ML-r2SCAN+rVV10 with HSE06 band edges gives Cm InGa3N4(010) [wurtzite (11-20)] on R-3m Sb2Te3(0001) a valence offset (film less substrate) of -0.83 eV.

ML-r2SCAN+rVV10 with HSE06 band edges gives P4/nmm BaHCl(001) on Pm-3m KMgF3(100) a valence offset (film less substrate) of 3.34 eV.

ML-r2SCAN+rVV10 with HSE06 band edges predicts that R-3c lanthanum aluminate (11-20) with a P-43m Cu₃VS₄(110) overlayer has a valence offset (film less substrate) of 2.12 eV.

ML-r2SCAN+rVV10 with HSE06 band edges gives R-3 zinc hexafluorostannate (11-20) with an I-42d zinc tin phosphide (110) overlayer a valence offset (film less substrate) of 4.80 eV.